Output of a DFT surrogate for known or invented materials:

- Sr<sub>2</sub>Al<sub>3</sub>In<sub>3</sub>Mo<sub>3</sub>Au<sub>3</sub> in Cm, #8: ML-r²SCAN elastic constant (C66) 43.0 GPa
- Fe<sub>2</sub>GaAg<sub>5</sub> in Amm2, #38: ML-r²SCAN transverse sound speed 1.80 km/s
- Al2MgMnO6 in P63/mmc: ML-r2SCAN+U distance to the next valence band of its spin 0.009 eV
- Cu<sub>2</sub>HgF<sub>6</sub> in Pnnm, #58: ML-r2SCAN shifted to the HSE06 gap refractive index at long wavelengths 1.62